Surrogate-model predictions

At the surrogate r2SCAN+rVV10 level, Pm-3m VTc(110) on Pm-3m FeCo(110) shows a work of separation of 5.12 J/m².

According to surrogate r2SCAN+rVV10, Mo$_{2}$N(101) on a TcP$_{3}$(100) substrate (remark: this method failed a lab check: work of separation) has a work of separation of 3.86 J/m².

At the surrogate r2SCAN+rVV10 level, Fm-3m KH(100) on P-43m Cu3TaSe4(100) shows a work of separation of 0.87 J/m².

According to surrogate r2SCAN+rVV10, Pn-3m Cu2O(110) on P212121 Ag2GeO3(001) has a work of separation of 1.73 J/m².

According to surrogate r2SCAN+rVV10, BaNbO$_{3}$(100) on a LaSF(001) substrate (remark: this method failed a lab check: work of separation) has a work of separation of 1.54 J/m².

At the surrogate r2SCAN+rVV10 level, MgCu$_{2}$(111) on a WC(11$\bar{2}$0) substrate shows a work of separation of 3.4 J/m².

At the surrogate r2SCAN+rVV10 level, TiRu(111) on a MgPSe$_{3}$(0001) substrate (remark: this method failed a lab check: work of separation) shows a work of separation of 2.43 J/m².

At the surrogate r2SCAN+rVV10 level, Zr$_{2}$Ni(110) on a BaI$_{2}$(001) substrate (remark: this method failed a lab check: work of separation) shows a work of separation of 1.03 J/m².

At the surrogate r2SCAN+rVV10 level, Pd$_{13}$Te$_{3}$(111) on an AuSn(0001) substrate shows a work of separation of 2.86 J/m².

According to surrogate r2SCAN+rVV10, Pm-3m ScF3(100) on I4/m Ba2CaWO6(001) has a work of separation of 1.64 J/m².

At the surrogate r2SCAN+rVV10 level, Fm-3m HfB12(111) on P-3m1 Ni2In3(10-10) shows a work of separation of 3.28 J/m².

At the surrogate r2SCAN+rVV10 level, RuAl(110) on a Nb$_{3}$Si$_{2}$(110) substrate shows a work of separation of 4.59 J/m².

According to surrogate r2SCAN+rVV10, PtTe(0001) on a ZrTe(11$\bar{2}$0) substrate has a work of separation of 1.18 J/m².

According to surrogate r2SCAN+rVV10, Pm-3m AuZn(100) on I41md TaP(103) has a work of separation of 2.14 J/m².

At the surrogate r2SCAN+rVV10 level, Sc(0001) on top of ZnF$_{2}$(110) (remark: this method failed a lab check: a work of adhesion's change between two substrates) shows a work of separation of 3.04 J/m².

At the surrogate r2SCAN+rVV10 level, Pd$_{3}$B(001) on a NaHF$_{2}$(11$\bar{2}$0) substrate (remark: this method failed a lab check: work of separation) shows a work of separation of 0.56 J/m².

According to surrogate r2SCAN+rVV10, P63/mmc Ru(10-10) on Pnma K2SO4(001) (remark: this method failed a lab check: work of separation) has a work of separation of 0.55 J/m².

At the surrogate r2SCAN+rVV10 level, CuAu(101) on a Cs$_{2}$S(001) substrate (remark: this method failed a lab check: work of separation) shows a work of separation of 0.7 J/m².

According to surrogate r2SCAN+rVV10, FePd(101) on a SrSb$_{2}$O$_{6}$(11$\bar{2}$0) substrate (remark: this method failed a lab check: work of separation) has a work of separation of 2.2 J/m².

According to surrogate r2SCAN+rVV10, Pm-3m SrTl(110) on Pnma PdSi(101) has a work of separation of 1.95 J/m².

According to surrogate r2SCAN+rVV10, LaCu$_{2}$(0001) on an Ag(100) substrate has a work of separation of 2.17 J/m².

According to surrogate r2SCAN+rVV10, CoPt(101) on a ScBO$_{3}$(10$\bar{1}$1) substrate (remark: this method failed a lab check: work of separation) has a work of separation of 0.61 J/m².

According to surrogate r2SCAN+rVV10, Hf$_{3}$Te$_{2}$(001) on an Ir(110) substrate has a work of separation of 1.77 J/m².

According to surrogate r2SCAN+rVV10, Ti(10$\bar{1}$0) on a MoB$_{2}$(10$\bar{1}$4) substrate has a work of separation of 5.32 J/m².